Estimates for ideal, clean interfaces

P21/c Ba2TiO4(10-1) on Pnma GeSe(001) was studied in ML-estimated r2SCAN+rVV10, where its work of separation equals 0.73 J/m². Within ML-estimated r2SCAN+rVV10, an AgMg(110) coating on PtCoO₂(112̄0) (remark: this method has passed no lab check, and failed one on pairs that react) is found to have a work of separation of 2.67 J/m². Within ML-estimated r2SCAN+rVV10, P-6m2 MoP(0001) on I4/mmm KAgO(101) (remark: this method failed a lab check: work of separation) is found to have a work of separation of 0.98 J/m². Fd3̄m LuRh₂(111) with a Pm3̄m YbIn(111) overlayer was studied in ML-estimated r2SCAN+rVV10, where its work of separation equals 3.39 J/m². Within ML-estimated r2SCAN+rVV10, P6₃/mmc GaS(0001) with a 6H SiC(0001)B overlayer is found to have a work of separation of 0.49 J/m². I4/mmm Y2BiO2(001) on P63mc ZnO(11-20) was studied in ML-estimated r2SCAN+rVV10 (remark: this method failed a lab check: work of separation), where its work of separation equals 2.46 J/m². Within ML-estimated r2SCAN+rVV10, R3̄m RbLuS₂(0001) with a Fd3̄m Si(111) overlayer is found to have a work of separation of 0.35 J/m². Pnma LaAsTe(001) with a Pnma SrNbO₃(010) overlayer was studied in ML-estimated r2SCAN+rVV10 (remark: this method failed a lab check: work of separation), where its work of separation equals 1.46 J/m². Within ML-estimated r2SCAN+rVV10, Fm-3m Cu(110) on Cmcm HfGe2(021) is found to have a work of separation of 2.63 J/m². Ccce AuSn₄(001) with a P6/mmm ScB₂(101̄1) overlayer was studied in ML-estimated r2SCAN+rVV10, where its work of separation equals 1.64 J/m². Within ML-estimated r2SCAN+rVV10, Pnma Pt3Ge2(100) on P63/mcm Zr5Al3C(10-11) is found to have a work of separation of 4.21 J/m². Within ML-estimated r2SCAN+rVV10, Pm3̄m YbHg(100) with a Pmn2₁ TaIrTe₄(001) overlayer is found to have a work of separation of 1.52 J/m². Within ML-estimated r2SCAN+rVV10, P3̄m1 MgBr₂(0001) with a R3̄m KErTe₂(0001) overlayer is found to have a work of separation of 0.18 J/m². Within ML-estimated r2SCAN+rVV10, P63/mmc Ti2GaN(0001) on C2/m Ni3Sn4(20-1) is found to have a work of separation of 3.7 J/m². Cu3Au(111) on Ti-ended TiB2(0001) (aluminium diboride structure) was studied in ML-estimated r2SCAN+rVV10 (remark: this method has passed no lab check, and failed one on pairs that react), where its work of separation equals 4.24 J/m². Fm-3m Co2MnGa(110) on F-43m ZnSe(110) was studied in ML-estimated r2SCAN+rVV10 (remark: this method failed a lab check: work of separation), where its work of separation equals 1.5 J/m². Within ML-estimated r2SCAN+rVV10, P3̄m1 MgI₂(0001) with a Pca2₁ ZrO₂(100) overlayer is found to have a work of separation of 0.28 J/m². R3̄m RbLaS₂(0001) with an Im3̄m Mo(100) overlayer was studied in ML-estimated r2SCAN+rVV10 (remark: this method failed a lab check: work of separation), where its work of separation equals 0.22 J/m². R3̄m Ba₃P₂O₈(0001) with a R3m MoS₂(0001) overlayer was studied in ML-estimated r2SCAN+rVV10, where its work of separation equals 0.29 J/m². Pnma PbBr₂(100) with a P6₄22 TaSi₂(101̄0) overlayer was studied in ML-estimated r2SCAN+rVV10 (remark: this method failed a lab check: work of separation), where its work of separation equals 1.14 J/m². Within ML-estimated r2SCAN+rVV10, P4₂/mnm MoO₂(101) with a Pm3̄m VIr₃(110) overlayer is found to have a work of separation of 3.39 J/m². P6/mmm AlB2(0001) on Fm-3m LaSe(100) was studied in ML-estimated r2SCAN+rVV10, where its work of separation equals 2.29 J/m². P6̄m2 MoP(0001) with a P3₁12 V₆C₅(0001) overlayer was studied in ML-estimated r2SCAN+rVV10, where its work of separation equals 6.26 J/m². Within ML-estimated r2SCAN+rVV10, C2/c Bi2Ti4O11(100) on Fm-3m LiBr(100) is found to have a work of separation of 0.26 J/m².